# ML estimates

formula & space group & case & theory & remark & result \\
\hline
Ti6PdO12 & C2221, orthorhombic & T/K = 300 & ML-DFT (r2SCAN) & - & kL (no isotope scattering) 4 W/m·K \\
a-As22Sb40Te29S9 (at.%) & - & - & ML-r2SCAN+rVV10 & a learned potential made the glass & E 25 GPa \\